Estimates, from a fitted model

ML-estimated bulk modulus K [GPa]
P-3m1 K3Bi2Br9 | 13.5
Ca2N3 | 76
Sr0.75Mg0.25Fe2As2 | 67
NiB5S5 | 84
Hf3P | 145
La4.75Sm0.25Ti5O17.05 | 148
YRh2B2C | 210
Sb2S2.85O0.15 | 27.0
Pnma Sr0.9955Pr0.003Ti0.09Zr0.91O3 | 152
AlNb4N3 | 243
TiNbAl0.99Co0.01C | 171
Lu0.8015Al0.1414O | 160
Pm-3m YbO6 | 26.2
ScBTe3 | 30.9
NdSi2Au | 110
YFe4Sb12 | 92
lanthanum monoxide | 129
R3m BaGe3Te4 | 32.1
Na4Mg4Mo2P2O15 | 83
FeAsHf0.05S0.95 | 127
SrK2 | 5.2
Pm-3m Ba0.5La0.5FeO2.833 | 144
Ga3BrO4 | 97
praseodymium orthoborate | 120